amorphous La0.43Hf0.32Ti0.25O1.78 by ML-r2SCAN with HSE06's shift (remark: a learned potential made the glass; this method failed a lab check) → estimated band gap energy by the Tauc method 4.61 eV
film of a-Ti0.6Ge0.4O2 on monolayer WSe2 by ML-r2SCAN with hybrid band edges (remark: a learned potential made the glass; this method failed a lab check) → CBO (Ti0.6Ge0.4O2 − WSe2) 0.07 eV
orthorhombic AgCd2AlS4 in Cmmm by ML-r2SCAN+rVV10 → bulk modulus B 86 GPa
orthorhombic Cd2GeO4 (cadmium orthogermanate) in Pnma by ML-r²SCAN → average LTC at 300 K excluding isotope scattering, from r2SCAN Boltzmann transport calculations 4.1 W/(m K)